* NbLaO4 in Pnna: ML-r2SCAN meta-GGA distance to the next valence band 0.00 eV
* P4/mmm BaNb4O6(001) on Fm-3m Rb2Te(111): ML-r²SCAN+rVV10 with HSE06 band edges (remark: this method failed a lab check) hole barrier 1.8 eV